Properties predicted by machine learning for real and hypothetical materials

Formula  Space group  System  Theory  Remark  Trap level E_t − E_v (1+/0) [eV]
Al5P3Se3  Pmm2  Se_Al  ML-hybrid DFT (HSE06)  further charges may be stable  0.5
GeC  R3m  C_i  ML-r²SCAN with HSE06 band edges  further charges may be stable  1.3
ZnGeAs2  I-42d  Ge on As's site  ML-r²SCAN with HSE06 band edges  further charges may be stable  0.0
SiC  P63mc  N on Si's site  ML-r²SCAN with HSE06 band edges  further charges may be stable  1.5
ErKO2  R-3m  Cl_O  ML-r²SCAN with HSE06 band edges  further charges may be stable; 4f levels left out  5.5
Sr3N2  Ia-3  Ba on Sr's site  ML-r²SCAN with HSE06 band edges  further charges may be stable  0.4
MgO  Fm-3m  Ti on Mg's site  ML-PBE0  further charges may be stable  5.4
YF3  P63/m  Hf_Y  ML-hybrid DFT (HSE06)  further charges may be stable  8.4
Al2AsPO8  P-1  V_O  ML-r²SCAN with HSE06 band edges  further charges may be stable  1.8
MoMg3N4  Pmn21  Cu_i  ML-DD-RSH-CAM  further charges may be stable  4.0
ZnAl2Se2S2  R-3m  Sb on Zn's site  ML-r²SCAN+rVV10 with HSE06 band edges  further charges may be stable  1.7
CaYCuTeSe2  Cmcm  Ti on Cu's site  ML-hybrid DFT (HSE06)  further charges may be stable  1.0